1. CoMn2La9O21 (#40): ML-r²SCAN+U max. polar LO freq. 735 cm⁻¹
2. Be6Ra2BaSi4TeO20 (#1): ML-DFT (r2SCAN) max. polar LO freq. 1172 cm⁻¹
3. TiMnZnNiTe2O12 (P42nm): ML-r²SCAN+U and HSE06 max. polar LO freq. 809 cm⁻¹
4. Sr3Zn6Si4TeO20 (C2/m): ML-DFT (r2SCAN) max. polar LO freq. 1084 cm⁻¹
5. In4Te3S (P63mc): ML-r²SCAN+rVV10 and r²SCAN max. polar LO freq. 266 cm⁻¹
6. Ag2GaTbSe2S2 (#82): ML-r²SCAN+rVV10 and r²SCAN max. polar LO freq. 355 cm⁻¹
7. CrRbO2 (#166): ML-r²SCAN+U and HSE06 max. polar LO freq. 617 cm⁻¹
8. NaSbSe2 (P-1): ML-r²SCAN and r²SCAN+rVV10 max. polar LO freq. 235 cm⁻¹
9. CdV4Sr2RaO17 (#15): ML-DFT (r2SCAN) max. polar LO freq. 1089 cm⁻¹
10. RbAuTe2O8 (#2): ML-DFT (r2SCAN) max. polar LO freq. 829 cm⁻¹
11. RuP2 (#58): ML-DFT (r2SCAN) max. polar LO freq. 481 cm⁻¹
12. Mg8Ca12Te15S5 (#1): ML-r²SCAN and r²SCAN+rVV10 max. polar LO freq. 357 cm⁻¹
13. RbY(SeO4)2 (I-4): ML-DFT (r2SCAN) max. polar LO freq. 931 cm⁻¹
14. Al2TeS2 (#109): ML-r²SCAN+rVV10 and r²SCAN max. polar LO freq. 495 cm⁻¹
15. SnSi2O6 (C2/c): ML-DFT (r2SCAN) max. polar LO freq. 1176 cm⁻¹
16. CeIrSe4 (#12): ML-r²SCAN+rVV10 and r²SCAN max. polar LO freq. 240 cm⁻¹
17. OsSm2BaO6 (#14): ML-r²SCAN and HSE06 max. polar LO freq. 677 cm⁻¹
18. BaAsF7 (#1): ML-r²SCAN and r²SCAN+rVV10 max. polar LO freq. 763 cm⁻¹
19. W2ZrO8 (#164): ML-r²SCAN and r²SCAN+rVV10 max. polar LO freq. 1034 cm⁻¹
20. InTeO3F (#14): ML-r²SCAN+rVV10 and r²SCAN max. polar LO freq. 788 cm⁻¹
21. V2YK3O8 (#164): ML-DFT (r2SCAN) max. polar LO freq. 990 cm⁻¹
22. MgZrB2O6 (#148): ML-DFT (r2SCAN) max. polar LO freq. 1395 cm⁻¹
23. Nb2Cd4O9 (#52): ML-r²SCAN and HSE06 max. polar LO freq. 805 cm⁻¹
24. MgV4ZnO12 (P-1): ML-DFT (r2SCAN) max. polar LO freq. 1055 cm⁻¹
25. Ag2Fe2Zn2TeSe7 (#35): ML-r²SCAN+rVV10 and r²SCAN max. polar LO freq. 273 cm⁻¹
26. Pt2ZrO4 (#227): ML-r²SCAN+U and HSE06 max. polar LO freq. 716 cm⁻¹
27. AlPSe4 (#12): ML-r²SCAN and r²SCAN+rVV10 max. polar LO freq. 468 cm⁻¹
28. ScKO2 (#166): ML-DFT (r2SCAN) max. polar LO freq. 616 cm⁻¹
29. BaSn4P6O24 (#148): ML-DFT (r2SCAN) max. polar LO freq. 1247 cm⁻¹
30. PdSrTeO6 (#163): ML-DFT (r2SCAN) max. polar LO freq. 687 cm⁻¹
31. Y2CuAgTe2O2 (#5): ML-r²SCAN+rVV10 and r²SCAN max. polar LO freq. 557 cm⁻¹
32. MnHf2O6 (#205): ML-r²SCAN+U and HSE06 max. polar LO freq. 760 cm⁻¹